Surrogate-model predictions

Crystal; Method; Remark; Ideal work of separation (W_sep) [J/m²]
Gd₂BiO₂ (001)/bismuth metasilicate (110); ML-estimated r2SCAN+rVV10; this method failed a lab check: work of separation; 2.85
hafnium diboride (101̄1)/trinickel phosphide (101); ML-estimated r2SCAN+rVV10; -; 4.02